Calculated results with some random noise added

When a germanium–tantalum defect pair (Ge_Zr–Ta_Zr) in monoclinic ZrO2 is calculated with approximate HSE06 (remark: some electrons of Ge_Zr–Ta_Zr(-2) may be the host's own), the E_bind for (Ge_Zr-Ta_Zr) (q = -2) formed from Ge_Zr (q = -2) + Ta_Zr (q = 0) (> 0 is attractive) is -0.1 eV.
We ran approximate HSE06 on a germanium–nitrogen defect pair (Ge_In–N_O) in c-In2O3 (remark: the host may rearrange around Ge_In–N_O(+5); Ge_In–N_O(+5) may not be converged) and found that its E_bind for (Ge_In-N_O) (q = +5) formed from Ge_In (q = +1) + N_O (q = +4) (> 0 is attractive) is -1 eV.
We ran approximate HSE06 on a fluorine–lanthanum defect pair (F_O–La_Hf) in HfO2 [Pca2_1, orthorhombic] and found that its E_bind for (F_O-La_Hf) (q = +1) formed from F_O (q = +1) + La_Hf (q = 0) (> 0 is attractive) is 0.6 eV.
When B on Si's site next to Si on Hf's site in HfSiO4 [I41/amd] is calculated with approximate HSE06, the E_bind for neutral defects (> 0 is attractive) is 1.16 eV.
We ran approximate HSE06 on an aluminum–potassium defect pair (Al_Si–K_i) in α-quartz SiO2 and found that its E_bind for (Al_Si-K_i) (q = +1) formed from Al_Si (q = 0) + K_i (q = +1) (> 0 is attractive) is 0.88 eV.
When C on Si's site next to P on Si's site in 4H-SiC [P63mc] is calculated with approximate HSE06, the E_bind for (C_Si-P_Si) (q = +1) formed from C_Si (q = 0) + P_Si (q = +1) (> 0 is attractive) is -0.18 eV.
We ran approximate HSE06 on a carbon–hafnium defect pair (C_N–Hf_Al) in wurtzite AlN [P6_3mc, hexagonal] and found that its E_bind for (C_N-Hf_Al) (q = +3) formed from C_N (q = +1) + Hf_Al (q = +1) + h⁺ (> 0 is attractive) is -0.59 eV.
We ran approximate HSE06 on Ga on Zn's site next to a vacancy of O in InGaZnO4 [P2/m] (an ordered alloy) and found that its E_bind for neutral defects (> 0 is attractive) is -0.12 eV.
We ran approximate HSE06 on C on Al's site next to Cl on O's site in α-Al2O3 [R-3c] (remark: C_Al–Cl_O can rearrange into a lower defect) and found that its E_bind for neutral defects (> 0 is attractive) is 4.66 eV.
We ran approximate HSE06 on a boron–hydrogen defect pair (B_Ga–H_i) in zinc-blende GaAs [F-43m, cubic] and found that its E_bind for E_F at the CBM (> 0 is attractive) is 1.06 eV.
When P on Si's site next to interstitial O in beta-Si3N4 [P63/m] is calculated with approximate HSE06 (remark: the host may rearrange around O_i(-2)), the E_bind for E_F at midgap (> 0 is attractive) is 1.6 eV.
We ran approximate HSE06 on S on As's site next to a vacancy of As in CuAu-I ordered InGaAs2 [P-4m2] (an ordered alloy) and found that its E_bind for E_F at the VBM (> 0 is attractive) is 0.43 eV.